ML-HSE06 gives Mn₇FeF₁₆ (211) (P1, triclinic) (from the bulk band edges) an ionization energy of 6.48 eV.

ML-r2SCAN predicts that Ti₅VRh₆ (P4̄3m, cubic) has an ω_p of 3.01 eV.

ML-HSE06 gives an O substitutional on N (ON) in indium nitride (InN) (P6₃mc, hexagonal) (remark: further charges may be stable) an ε(+1/0) − E_v of 0.65 eV.

ML-r²SCAN with HSE06 band edges predicts that a Ga substitutional on Bi (GaBi) in BiSc(BO₃)₂ (R3̄, rhombohedral) (growth conditions most conducive to defect formation) (remark: further charges may be stable) has a formation energy with the Fermi level at midgap of 1.49 eV.